Estimated by a model fitted to DFT

Compound  Functional  Remark  Work of separation W_sep [J/m2]
trigonal PtSe2(0001)/rhombohedral RbSmS2(0001)  ML-estimated r²SCAN+rVV10  this method failed a lab check: work of separation  0.3
tetragonal VNi3(101)/rhombohedral PdCoO2(01-12)  ML-estimated r²SCAN+rVV10  -  3.9
film of La(001) on SrF2(110)  ML-estimated r²SCAN+rVV10  this method failed a lab check: a work of adhesion's change between two substrates  0.7
tetragonal TaRu(111)/tetragonal CoPt(100)  ML-estimated r²SCAN+rVV10  -  5.7
film of Zr(0001) on YF3(010)  ML-estimated r²SCAN+rVV10  this method failed a lab check: a work of adhesion's change between two substrates  0.8
CsCl-type YbPd(110)/cubic Lu2Ti2O7(110)  ML-estimated r²SCAN+rVV10  this method failed a lab check: work of separation  1.5
tetragonal SrHCl(001)/tetragonal MgSiAs2(110)  ML-estimated r²SCAN+rVV10  -  0.3
cubic Cu3Au(111)/H-phase Ti2AlN(0001)  ML-estimated r²SCAN+rVV10  -  4.2